Estimates, from a fitted model

# ML-estimated elastic stiffness constant C11 [GPa]; ML-estimated atomic volume [Å³]; ML-estimated modulus of rigidity [gigapascals]; ML-estimated θ_D [kelvins]; ML-estimated enthalpy of formation from the elements [eV/atom]
Ge0.74V0.21O1.94S0.06: 128, 13.02, 36, 419, -2.0
BaCd4Zn2: 79, 23.5, 25, 223, -0.21
Ga2Fe3Si3O12: 287, 9.87, 80, 622, -2.4
Sr7Al13: 94, 25.0, 32, 349, -0.28
V3Ga7O18: 181, 11.73, 53, 491, -2.3
In0.49Sc0.51N: 363, 11.85, 110, 569, -1.1
Nb2Cd6Fe4Si3O21: 179, 12.23, 43, 394, -2.2
rubidium copper trifluoride: 72, 14.40, 27, 303, -2.4
Ce3Pr2B20: 398, 10.73, 140, 674, -0.62
molybdenum monocarbide: 618, 10.25, 240, 756, -0.19
Ca9InP9N22: 217, 12.42, 72, 618, -1.1
Fe0.22Hf0.78: 181, 19.69, 47, 232, -0.15
Sr5Ag2P3Pt9: 164, 19.81, 45, 212, -0.8
Sr(HO)2: 87, 11.96, 20, 337, -2.0
Rb2AgBiF6: 75, 19.26, 14, 207, -2.4
AgNi3: 210, 12.39, 56, 344, 0.09